Rough figures, taken from calculations and perturbed at random

When Mg incorporated on the Si sublattice adjacent to a vacant Si site (Mg(Si)–Va(Si)) in 4H-silicon carbide is calculated with approximate HSE (remark: Mg_Si–v_Si(-2) can rearrange into a lower defect; Mg_Si–v_Si(-3) can rearrange into a lower defect; Mg_Si–v_Si can rearrange into a lower defect), the charge-state transition level (3-/2-) referenced to the VBM is 2.23 eV.